Estimates, from a fitted model

Columns: ML-estimated band-gap energy [electron volts]; ML-estimated high-frequency permittivity
LaSmS4 (I41/amd) is 2.03, 7.6
Al0.56Rh0.44N is 1.79, 9.4
VAgAs2Se6 is 0.85, 12.0
Be2.4Zn0.6N2 is 3.79, 4.60
Ga2Se2.7Te0.3 is 2.14, 6.4
Li0.062Mg0.938O is 7.71, 2.95
Ru0.02Os0.98Sb2 is 0.26, 18.2
RbGaSe2 is 2.71, 4.47
Sm1.7Al0.3SnS5 is 1.83, 7.7
Al3.6Ga0.4C3 is 2.32, 7.0
ZnIn2Se3.65Te0.35 is 1.78, 6.7
RhGdBa3Se6 is 1.16, 7.3
RbDySe4 is 1.70, 6.8
Ce1.9Pr0.1O3 is 2.58, 4.23
BiRb4As3Te7 is 0.46, 10.2
ZrSr2Te4 is 0.61, 9.0